Neural-network predictions for materials that may not exist (not calculations).

ML-r2SCAN run on AgZn2YSe4 (space group I-42m) finished: electron polaron binding energy = 16 meV
ML-r2SCAN+rVV10 run on Ag2CdSiSe4 (space group I-42m) finished: average sound speed v_avg = 1.75 km s⁻¹
ML-r2SCAN run on Ti3PdIn2 (space group P4/mmm) finished: cohesive energy per atom with spin-orbit coupling (SOC) = 4.15 eV per atom
ML-r2SCAN+rVV10 run on Na2UO2Cl4 (space group C2/m), at 300 K finished: lattice heat conductivity = 0.74 W/m·K
ML-r2SCAN+rVV10 run on Ca6Mg6I3N7 (space group Cc), at 300 K finished: coherences' conductivity κC as a percentage of total lattice thermal conductivity = 14.9
ML-r2SCAN run on BeZrCuGa (space group F-43m) finished: elastic stiffness C11 = 176 GPa
ML-r2SCAN with HSE06 band edges run on spinel zinc rhodium oxide, substitutional nitrogen on the oxygen site (NO), in the growth that favours it most (remark: further charges may be stable) finished: ΔEf(q = +2) with the Fermi energy at the VBM = 2.13 eV
ML-r2SCAN run on Cu4O(VO4)2 (space group Pbcn) finished: minimum lattice contribution to the thermal conductivity = 1.15 W/m·K
ML-r2SCAN run on Al5Bi2Te3P5 (space group P3m1) finished: strongest IR peak position = 377 cm⁻¹
ML-r2SCAN run on SrY2Si2O7F2 (space group P-1) finished: ΣI_IR = 9211 km/mol
ML-r2SCAN run on Fr2Cs4Ti6Pb6O21 (space group P21) finished: r2SCAN Eg w/o SOC = 3.31 eV
ML-r2SCAN run on Li2FeIn (space group Pmmn) finished: hyperbolic window width = 0.000 eV